Ca2InOsO5 (space group P-3m1), (01-12)-oriented surface; ML-DFT-r2SCAN; DFT-r2SCAN adsorption energy of atomic hydrogen -0.85 eV
Sr3Rh4 (space group Immm), (100)-oriented surface; ML-RPBE; OH adsorption energy using the revised PBE functional of Hammer, Hansen and Nørskov -1.50 eV
Sr2Ag2In3 (space group C2/m), (11-1)-oriented surface; ML-RPBE; RPBE-calculated nitrogen adsorption energy ΔE_N* 0.49 eV
NbGaSi (space group Cmcm), (010)-oriented surface; ML-RPBE; CO adsorption energy using the revised PBE functional of Hammer, Hansen and Nørskov -0.86 eV
HgTi3O7 (space group P-1), (1-11)-oriented surface; an ML model of the study of adsorption in HSE06+D4 (starting from r²SCAN's structures); H2O adsorption energy (HSE06+D4) -0.94 eV
Au4SnSb3 (space group Imm2), (100)-oriented surface; ML-RPBE; RPBE-calculated hydrogen adsorption energy ΔE_H* 0.27 eV
Tm4Mo4O11 (space group Pbam), (110)-oriented surface; an ML model of the study of adsorption in HSE06 (starting from r²SCAN's structures); energy of adsorption of CO from the Heyd–Scuseria–Ernzerhof (HSE06) functional -1.37 eV
HfTeO4 (space group Pca21), (010)-oriented surface; an ML model of the study of adsorption in HSE06 (starting from r²SCAN's structures); energy of adsorption of NH3 from the Heyd–Scuseria–Ernzerhof (HSE06) functional -0.90 eV
GaIr2Ge2C (space group I4/mmm), (112)-oriented surface; an ML model of the study of adsorption in HSE06+D4 (starting from r²SCAN's structures); adsorption energy ΔE_S calculated with HSE06+D4 -1.26 eV
La2CoSe (space group R3m), (0001) surface; ML-RPBE; RPBE-calculated nitrogen adsorption energy ΔE_N* -1.36 eV
AcMg9Ag2 (space group I41/amd), (001)-oriented surface; ML-RPBE; CO adsorption energy using the revised PBE functional of Hammer, Hansen and Nørskov -0.90 eV
NaTaTe2 (space group P63/mmc), (0001)-oriented surface; an ML model of the study of adsorption in HSE06 (starting from r²SCAN's structures); S adsorption energy (HSE06) -0.53 eV
Sr7Hf3Ti3Au8 (space group C2/m), (110)-oriented surface; an ML model of the study of adsorption in HSE06 (starting from r²SCAN's structures); energy of adsorption of CO from the Heyd–Scuseria–Ernzerhof (HSE06) functional -2.12 eV
AlZr2Cu (space group P4mm), (001)-oriented surface; ML-RPBE; RPBE-calculated oxygen adsorption energy ΔE_O* -2.06 eV
FeCo2OsGeAl3 (space group P21), (100) surface; ML-RPBE; RPBE-calculated carbon adsorption energy ΔE_C* 2.17 eV
YMg3BeB15 (space group Pm), (001)-oriented surface; ML-RPBE; RPBE-calculated hydrogen adsorption energy ΔE_H* -0.85 eV
TiW3N4 (space group C2), (001) surface; an ML model of the study of adsorption in HSE06+D4 (starting from r²SCAN's structures); CO adsorption energy (HSE06+D4) -2.44 eV
V2Si (space group Pnma), (100) surface; ML-RPBE; RPBE-calculated hydrogen adsorption energy ΔE_H* -0.83 eV
FeRh7 (space group I4/mmm), (114)-oriented surface; ML-RPBE; CH3 adsorption energy using the revised PBE functional of Hammer, Hansen and Nørskov 0.70 eV
NaCo33Zn24Ga3Ge3 (space group Cmm2), (010)-oriented surface; ML-RPBE; RPBE-calculated oxygen adsorption energy ΔE_O* 0.21 eV
double perovskite Ba2CaTeO6, (100)-oriented surface; ML-RPBE; RPBE-calculated chlorine adsorption energy ΔE_Cl* -0.43 eV
Ca3Rh2Sb3 (space group Cmcm), (001)-oriented surface; an ML model of the study of adsorption in HSE06+D4 (starting from r²SCAN's structures); CO adsorption energy (HSE06+D4) -1.91 eV
Mg2BeZn3As4 (space group P-3m1), (10-12) surface; an ML model of the study of adsorption in HSE06+D4 (starting from r²SCAN's structures); NH3 adsorption energy (HSE06+D4) -1.13 eV
Al3Y (space group Pnma), (010)-oriented surface; an ML model of the study of adsorption in HSE06+D4 (starting from r²SCAN+rVV10's structures); adsorption energy ΔE_O calculated with HSE06+D4 -2.13 eV
Ca4O3 (space group Pmmn), (111) surface; ML-RPBE; RPBE-calculated oxygen adsorption energy ΔE_O* -2.54 eV
In2FeO5 (space group P21/c), (10-3)-oriented surface; ML-RPBE; RPBE-calculated hydrogen adsorption energy ΔE_H* -1.79 eV
Hf14Ta3C29Se3N21 (space group Pm), (010) surface; ML-RPBE; RPBE-calculated oxygen adsorption energy ΔE_O* 0.35 eV
Y4Ru4Si3 (space group C2/c), (100)-oriented surface; an ML model of the study of adsorption in HSE06 (starting from r²SCAN's structures); H adsorption energy (HSE06) -0.97 eV
TaCoNi2 (space group I4/mmm), (112)-oriented surface; ML-RPBE; RPBE-calculated hydrogen adsorption energy ΔE_H* -0.63 eV
Cu6TaO8Cl (space group Fm-3m), (110)-oriented surface; an ML model of the study of adsorption in HSE06+D4 (starting from r²SCAN's structures); OH adsorption energy (HSE06+D4) 0.55 eV
Sc2Mg3Ru2 (space group Cmmm), (010)-oriented surface; ML-RPBE; RPBE-calculated hydrogen adsorption energy ΔE_H* -0.14 eV
Ba2Au3Ge (space group Pmm2), (010)-oriented surface; ML-RPBE; RPBE-calculated nitrogen adsorption energy ΔE_N* 0.98 eV